# Machine-learning estimates (not simulated directly)

Q: What does an ML model of a learned potential give for amorphous Al$_{2}$O$_{3}$-SiO$_{2}$-Sc$_{2}$O$_{3}$ (31.7 mol% Al$_{2}$O$_{3}$ and 6.2 mol% Sc$_{2}$O$_{3}$, balance SiO$_{2}$)?
A: The mass per unit volume is 2.59 g/cm^3.

Q: What does an ML model of a learned potential give for amorphous Si$_{0.61}$Ti$_{0.39}$O$_{2}$?
A: The mass per unit volume is 2.71 g/cm^3.

Q: What does an ML model of a learned potential give for amorphous Ge$_{18}$Se$_{33}$Si$_{22}$Te$_{27}$?
A: The mass per unit volume is 4.03 g/cm^3.

Task: estimate the ML model of a learned potential result for amorphous Ge$_{39}$Sb$_{18}$Te$_{43}$.
Answer: mass per unit volume 5.58 g/cm^3

Q: What does an ML model of a learned potential give for amorphous As$_{11}$Ge$_{15}$S$_{29}$Se$_{45}$?
A: The mass per unit volume is 3.44 g/cm^3.

Task: estimate the ML model of a learned potential result for amorphous GeO$_{2}$-Y$_{2}$O$_{3}$ (30.7 mol% Y$_{2}$O$_{3}$, balance GeO$_{2}$).
Answer: mass per unit volume 4.44 g/cm^3

Q: What does an ML model of a learned potential give for non-crystalline (SiO2)0.985(Ta2O5)0.015?
A: The mass per unit volume is 2.34 g/cm^3.

Task: estimate the ML model of a learned potential result for amorphous Ge$_{11}$S$_{6}$Sb$_{16}$Se$_{67}$.
Answer: mass per unit volume 4.45 g/cm^3

Task: estimate the ML model of a learned potential result for amorphous S93Al7 oxide.
Answer: mass per unit volume 2.89 g/cm^3

Task: estimate the ML model of a learned potential result for amorphous Si$_{0.52}$Al$_{0.42}$Ti$_{0.06}$O$_{x}$N$_{y}$ (N/(N+O) = 0.4).
Answer: mass per unit volume 2.84 g/cm^3

Task: estimate the ML model of a learned potential result for amorphous Sr44Si33Ta18Ti5 oxide.
Answer: mass per unit volume 4.51 g/cm^3

Q: What does an ML model of a learned potential give for amorphous Ge$_{8}$S$_{40}$Se$_{52}$?
A: The mass per unit volume is 3.23 g/cm^3.